Machine-learning estimates, not calculations

We ran ML-estimated r2SCAN+rVV10 on MnPt (001) on PbSe (100) (remark: this method failed a lab check: work of separation) and found that its work of separation is 1.84 J m-2.
We ran ML-estimated r2SCAN+rVV10 on LaSb (100) on Cs2ZrCl6 (100) (remark: this method failed a lab check: work of separation) and found that its work of separation is 0.15 J m-2.
When Fe (100) on ScS (100) is calculated with ML-estimated r2SCAN+rVV10, the work of separation is 2.01 J m-2.
When V3Sn (100) on ScAl3 (110) is calculated with ML-estimated r2SCAN+rVV10, the work of separation is 3.03 J m-2.
When ZrNi3 (10-11) on ErMg (100) is calculated with ML-estimated r2SCAN+rVV10, the work of separation is 3.85 J m-2.
We ran ML-estimated r2SCAN+rVV10 on CaGeN2 (001) on HfGeTe4 (010) and found that its work of separation is 0.66 J m-2.
We ran ML-estimated r2SCAN+rVV10 on TiAlN2 (001) [rock salt (100)] on TiW (110) [bcc (110)] and found that its work of separation is 3.32 J m-2.
We ran ML-estimated r2SCAN+rVV10 on TiSi2 (111) [Fddd] on ScPd3 (100) and found that its work of separation is 3.62 J m-2.
We ran ML-estimated r2SCAN+rVV10 on P63/m Nb3Se4(10-10) on P42/nmc HfO2(100) (remark: this method failed a lab check: work of separation) and found that its work of separation is 1.61 J m-2.
We ran ML-estimated r2SCAN+rVV10 on tetragonal MoO2 (101) on LiTl (111) and found that its work of separation is 1.78 J m-2.
We ran ML-estimated r2SCAN+rVV10 on HfIr3 (110) on CaBr2 (010) (remark: this method failed a lab check: work of separation) and found that its work of separation is 0.84 J m-2.
We ran ML-estimated r2SCAN+rVV10 on BaO-terminated cubic perovskite-type BaTiO3 (001) with a Na (110) overlayer (remark: this method failed a lab check: a work of adhesion's change between two substrates) and found that its work of separation is 0.35 J m-2.
When VN (100) on BeTe (110) is calculated with ML-estimated r2SCAN+rVV10 (remark: this method failed a lab check: work of separation), the work of separation is 0.44 J m-2.
We ran ML-estimated r2SCAN+rVV10 on ZrB2 (0001) on Ba3As2O8 (01-15) (remark: this method failed a lab check: work of separation) and found that its work of separation is 2.43 J m-2.
When Fe (110) on KYS2 (0001) is calculated with ML-estimated r2SCAN+rVV10 (remark: this method failed a lab check: work of separation), the work of separation is 0.35 J m-2.
We ran ML-estimated r2SCAN+rVV10 on Zr(0001) on SnO2(101) (rutile structure) (remark: this method failed a lab check: a work of adhesion's change between two substrates) and found that its work of separation is 6.05 J m-2.
When ζ-Fe2N-type V2C (111) with a Hf (0001) overlayer is calculated with ML-estimated r2SCAN+rVV10 (remark: this method has passed no lab check, and failed one on pairs that react), the work of separation is 4.23 J m-2.
We ran ML-estimated r2SCAN+rVV10 on Nb5N6 (10-10) on PtCoO2 (0001) and found that its work of separation is 5.54 J m-2.
When Fm-3m CoSi2(110) on P21/c Pt5Se4(001) is calculated with ML-estimated r2SCAN+rVV10, the work of separation is 1.99 J m-2.
When P6/mmm TiB2(10-12) on Pm-3m Pd3Sn(110) is calculated with ML-estimated r2SCAN+rVV10, the work of separation is 3.86 J m-2.
When TbMg (100) on PrOBr (001) is calculated with ML-estimated r2SCAN+rVV10 (remark: this method failed a lab check: work of separation), the work of separation is 0.74 J m-2.
We ran ML-estimated r2SCAN+rVV10 on Be(0001) on NbB(010) (CrB structure) (remark: this method has passed no lab check, and failed one on pairs that react) and found that its work of separation is 4 J m-2.
We ran ML-estimated r2SCAN+rVV10 on ScPt3 (111) on TaIr3 (111) and found that its work of separation is 5.41 J m-2.
When TiSi-terminated Mn5Si3-type Ti5Si3 (0001) with an Ag (001) overlayer is calculated with ML-estimated r2SCAN+rVV10 (remark: this method has passed no lab check, and failed one on pairs that react), the work of separation is 2.23 J m-2.